ML-r2SCAN+rVV10 predicts that BaY2SnSe6 (100) in Pnnm has a VBM depth below vacuum of 5.2 eV.
ML-DFT (r2SCAN) gives the (001) surface of Li2Ca6Mg3HfS12 in C2/m a VBM depth below vacuum of 5.3 eV.
ML-DFT (r2SCAN) gives Na2PbO2 (10-1) in P-1 a VBM depth below vacuum of 4.2 eV.
ML-r2SCAN+U predicts that AlCoO3 (22-1) in C2/c has a VBM depth below vacuum of 6.3 eV.
ML-r2SCAN+rVV10 gives ordered Cd0.75Mg0.25Te (102) in I-42m a VBM depth below vacuum of 5.7 eV.
ML-DFT (r2SCAN) predicts that BaZrO3 (010) in Amm2 has a VBM depth below vacuum of 5.8 eV.
ML-r2SCAN+rVV10 gives Ba4CuInS6 (30-2) in P2_1/c a VBM depth below vacuum of 3.7 eV.
ML-DFT (r2SCAN) predicts that the (102) surface of SmMn2GaSi2O10 in C2 (remark: 4f levels left out) has a VBM depth below vacuum of 6.1 eV.
ML-DFT (r2SCAN) gives Ca7IrN6 (100) in Ibam a VBM depth below vacuum of 2.5 eV.
ML-DFT (r2SCAN) predicts that Tl2SiO5 (100) in Cmc2_1 has a VBM depth below vacuum of 7.1 eV.
ML-DFT (r2SCAN) gives the (100) surface of Ca2ZrO4 in C2/m a VBM depth below vacuum of 4.9 eV.
ML-DFT (r2SCAN) predicts that the (111) surface of Ca2AuRuO6 in C2/m has a VBM depth below vacuum of 5.8 eV.
ML-DFT (r2SCAN) predicts that the (103) surface of SrGa2Te4 in Fddd has a VBM depth below vacuum of 5.3 eV.
ML-DFT (r2SCAN) predicts that the (12-32) surface of Sr4SnO5 in R-3m has a VBM depth below vacuum of 3.2 eV.
ML-DFT (r2SCAN) gives the (-111) surface of NaAlSi3O8 in P-1 a VBM depth below vacuum of 6.5 eV.
ML-r2SCAN+U+rVV10 predicts that Pb5TeO8 (011) in P2_1/c has a VBM depth below vacuum of 5.3 eV.